compound  space group  system  theory  remark  result
LaTl$_{2}$P$_{2}$(001)  I4/mmm, #139  -  ML-r²SCAN  -  adsorption energy of H by r2SCAN 0.1 eV
Al2SiTe  I-42d  F on Te's site  an ML model of the study of a defect (r2SCAN, against HSE06's band edges)  further charges may be stable  defect's formation energy in mid-gap, under the growth that favours it 2.4 eV
interface of In$_{0.625}$Al$_{0.25}$Ga$_{0.125}$As with InAlAs (In content 56.25%) on GaSb(110)  -  -  ML-HSE06+SOC  this method failed a lab check  electron barrier from the first layer into the second 0.2 eV
AcFeGe2O7  P21/c  -  ML-r2SCAN+U and HSE06  -  electronic permittivity 3.6
TlYNbO$_{2}$  Cm, #8  neutral point defect V$_\text{O}$, O-rich regime  ML-r²SCAN  -  formation energy 6.0 eV
film of F$\bar{4}$3m BAs(110) on P4/nmm SnO(001)  -  -  ML-r2SCAN+rVV10 with HSE06 band edges  -  valence offset (film less substrate) 0.1 eV
Pm-3n W(110) on R-3 ScCl3(0001)  -  -  ML-r2SCAN+rVV10  this method failed a lab check  work of separation 0.6 J/m²
MgNi$_{3}$Si$_{2}$  P6/mmm, #191  -  ML-r²SCAN  -  bulk modulus 157 GPa
Pr2PbAs2S8  No. 9  -  ML-r²SCAN  -  bulk modulus 36 GPa
amorphous Ti16As23S61  -  -  ML-r2SCAN+rVV10  a learned potential made the glass  density 3.1 g/cm³
interface of β-Al$_{0.75}$In$_{0.25}$GaO$_{3}$ with β-Al$_{0.75}$In$_{0.5}$Ga$_{0.75}$O$_{3}$ on β-Al$_{0.5}$Ga$_{1.5}$O$_{3}$(001)  -  -  an ML model of a dielectric-dependent hybrid+SOC  this method failed a lab check  electron barrier from the first layer into the second -0.4 eV
Ta2Mo3Si  P63/mmc  (10-10) surface  an ML model of the study of adsorption in HSE06 (starting from r2SCAN+rVV10's structures)  -  adsorption energy of CO by HSE06 -2.6 eV